| crystal | space group | theory | remark | result |
|---|---|---|---|---|
| Mn2CrO4 | P-1 | ML-r2SCAN | - | formation enthalpy -2.2 eV/atom |
| osmium (0001)/ML zirconium nitride chloride contact | - | ML-r2SCAN+rVV10 with HSE06 band edges | this method failed a lab check | Schottky barrier height for electrons 0.4 eV |